## amorphous Mg0.8Tb0.2O0.94N0.1 on GaN
ML-r2SCAN with hybrid band edges results
remark: a learned potential made the glass; this method failed a lab check; 4f levels left out
conduction band offset (barrier for electrons): 0.72 eV

## Tl2CuF5 (No. 123)
ML-HSE06 hybrid DFT results
estimated bandgap: 2.68 eV

## PtSeO3 (P21/m), at 300 K
ML-r2SCAN+rVV10 results
κ_lat without phonon-isotope scattering: 11.4 W/m·K

## SrLaAgSe3 (Cmcm)
ML-r2SCAN+rVV10 results
electron effective mass: 0.81 mₑ

## amorphous Sb29Ge14Se57
ML-r2SCAN meta-GGA results
remark: a learned potential made the glass
total dielectric constant (electronic + ionic): 20.5

## Y2NiSnSe2S4 (No. 44)
ML-r2SCAN meta-GGA results
high-frequency dielectric constant: 7.93

## Mn2HfSe4 (No. 11), Hf-site Sr (Sr_Hf)
ML-r2SCAN+rVV10 with HSE06 band edges results
remark: further charges may be stable
(0/1-) charge transition level above the VBM: 0.07 eV

## monolayer MoSSe (Se side down) on Pb(100)
ML-r2SCAN+rVV10 results
rigid work of separation: 0.38 J m⁻²

## SrPd5(10-10)/AgAlTe2(101) stack
ML-r2SCAN+rVV10 with HSE06 band edges results
remark: this method failed a lab check
electron barrier height: 1.18 eV

## crystalline Hf3Al/a-SiO2 stack
ML-r2SCAN meta-GGA results
remark: a learned potential made the glass; this method failed a lab check
effective work function of the metal on the dielectric: 3.73 eV

## Na3Ag3Lu4O9 (No. 8)
ML-HSE06 hybrid DFT results
remark: without LO-TO splitting
highest Γ-point phonon frequency: 642 cm^-1

## Au2O3(100) on top of NaHoS2(10-14)
ML-r2SCAN+rVV10 with HSE06 band edges results
remark: 4f levels left out
VBM of Au2O3 relative to NaHoS2: -0.44 eV

## (001) KY(BH4)4 surface (No. 63)
ML-r2SCAN meta-GGA results
IP: 7.93 eV

## CoAsTe (No. 14)
ML-r2SCAN meta-GGA results
G-modulus: 83 GPa

## B4As3S4 (P-3)
ML-r2SCAN+rVV10 results
electron effective mass: 0.69 mₑ

## Pd3Sn(100)/Bi12GeO20(100) stack
ML-r2SCAN+rVV10 with HSE06 band edges results
remark: this method failed a lab check
electron barrier height: 1.21 eV

## RuAs (No. 63), As/Ru site exchange, charge: 0
ML-r2SCAN meta-GGA results
energy cost of swapping two nearby atoms: 3.72 eV

## ordered In1.5Ga0.5O3 (No. 206), Ga-site Co (Co_Ga)
ML-r2SCAN with HSE06 band edges results
remark: further charges may be stable
(1+/0) charge transition level above the VBM: 1.26 eV

## Bi8Pt3Rh9S8 (No. 15)
ML-DFT (PBEsol) results
electron-phonon resistivity at 300 K: 105 μΩ cm

## Hf6Sc2N7 (No. 12), neutral N vacancy (V_N), N-rich growth conditions
ML-DFT (PBEsol) results
E_form: 3.76 eV

## Nd3CuSnS7 (No. 173)
ML-r2SCAN meta-GGA results
r2SCAN-calculated ε_inf: 7.06

## Sm3Fe5O12 (No. 2), O/Sm site exchange, charge: 0
ML-r2SCAN+U results
energy cost of swapping two nearby atoms: 8.48 eV

## SiP (No. 36), P-site C (C_P), under the most favorable growth conditions for the defect
ML-r2SCAN+rVV10 with HSE06 band edges results
remark: further charges may be stable
defect formation energy E^f for a mid-gap Fermi level: 1.90 eV

## NiSi contact on AlGaN2(10-10)
ML-r2SCAN with HSE06 band edges results
remark: this method failed a lab check
electron barrier height: 1.60 eV